Machine-learning estimates, not calculations

Crystal & Functional & Remark & W_sep [J/m2] \\
\hline
monoclinic ScAl3N4(010) [wurtzite (11-20)] on a trigonal GeO2(10-10) substrate & surrogate r²SCAN+rVV10 & - & 2.91 \\
Ca(111) on a CrB-structured VB(111) substrate & surrogate r²SCAN+rVV10 & this method has passed no lab check, and failed one on pairs that react & 2.43 \\
hexagonal Sm(0001) on a cubic LaRh2(111) substrate & surrogate r²SCAN+rVV10 & - & 2.55 \\
hexagonal Zr3Al3C5(0001) on a trigonal BaMg2As2(10-11) substrate & surrogate r²SCAN+rVV10 & this method failed a lab check: work of separation & 1.02 \\
Sc(0001) on a ZrO2(001) (baddeleyite type) substrate & surrogate r²SCAN+rVV10 & this method failed a lab check: a work of adhesion's change between two substrates & 2.68 \\
hexagonal VB2(10-12) on an orthorhombic AlO2H(100) substrate & surrogate r²SCAN+rVV10 & this method failed a lab check: work of separation & 0.84 \\
Pm-3m TmIn3(110) on C2/c Lu2SiO5(20-1) & surrogate r²SCAN+rVV10 & this method failed a lab check: work of separation & 1.31 \\
I4/mcm Co2B(101) on I4/mcm Mo5Si3(100) & surrogate r²SCAN+rVV10 & - & 4.74 \\
Pm-3m Ca3PN(110) on P3221 SiO2(01-11) & surrogate r²SCAN+rVV10 & - & 1.91 \\
FeSi-type PdGa(100) on a face-centered cubic Rh(110) substrate & surrogate r²SCAN+rVV10 & - & 3.7 \\
rhombohedral GeTe(11-20) on a tetragonal Bi2O2Te(103) substrate & surrogate r²SCAN+rVV10 & - & 0.57 \\
orthorhombic CuSe2(010) on an orthorhombic inverse perovskite Sr3SiO(100) substrate & surrogate r²SCAN+rVV10 & this method failed a lab check: work of separation & 2.18 \\
monoclinic BiVO4(010) on a tetragonal WO3(001) substrate & surrogate r²SCAN+rVV10 & - & 0.49 \\
trigonal CaO2H2(0001) on a rhombohedral ZnPdF6(0001) substrate & surrogate r²SCAN+rVV10 & - & 0.74 \\
C2/m Nb2Se(100) on Pnnm PtGe2(110) & surrogate r²SCAN+rVV10 & - & 1.57 \\
cubic TaN(100) on a CsCl-type TiRe(100) substrate & surrogate r²SCAN+rVV10 & - & 6.95 \\
F-43m Li2AgSb(110) on Fm-3m KBr(110) & surrogate r²SCAN+rVV10 & - & 0.61 \\
body-centered cubic Ra(100) on a cubic HfRu(110) substrate & surrogate r²SCAN+rVV10 & - & 1.51 \\
trigonal CaMg2Bi2(0001) on an orthorhombic CaZrO3(010) substrate & surrogate r²SCAN+rVV10 & - & 1.26 \\
cubic KCl(100) on a tetragonal LaCuOS(001) substrate & surrogate r²SCAN+rVV10 & - & 0.49 \\
hexagonal Zn(10-10) on an α-W(110) substrate & surrogate r²SCAN+rVV10 & - & 3.11 \\
trigonal Sm2O2S(0001) on a monoclinic BiVO4(110) substrate & surrogate r²SCAN+rVV10 & - & 0.89 \\
Al(001) on an orthorhombic perovskite-structured CaTiO3(001) substrate & surrogate r²SCAN+rVV10 & this method failed a lab check: a work of adhesion's change between two substrates & 1.1 \\
cubic TiRu(100) on a rhombohedral Sb(0001) substrate & surrogate r²SCAN+rVV10 & - & 2.64 \\
fluorite-type PtIn2(110) on a SiC(110) [F-43m] substrate & surrogate r²SCAN+rVV10 & this method failed a lab check: work of separation & 2.33 \\
cubic TiC(100) on a hexagonal Mg(0001) substrate & surrogate r²SCAN+rVV10 & - & 1.74 \\
bcc Cr(100) on a cubic Pd13Te3(100) substrate & surrogate r²SCAN+rVV10 & - & 3.54 \\
tetragonal HfH2(112) on a H-phase Ti2AlN(10-10) substrate & surrogate r²SCAN+rVV10 & - & 1.64 \\
Be(0001) on a MnP-structured PtSi(011) substrate & surrogate r²SCAN+rVV10 & this method has passed no lab check, and failed one on pairs that react & 2.13 \\
bct In(101) on a tetragonal BaTiO3(100) substrate & surrogate r²SCAN+rVV10 & this method failed a lab check: work of separation & 0.73 \\
Fm-3m Au(111) on P-3m1 AgScSe2(10-12) & surrogate r²SCAN+rVV10 & this method failed a lab check: work of separation & 1.06 \\
P63/mmc Mg(0001) on I4/mmm Gd2BiO2(001) & surrogate r²SCAN+rVV10 & - & 1.57 \\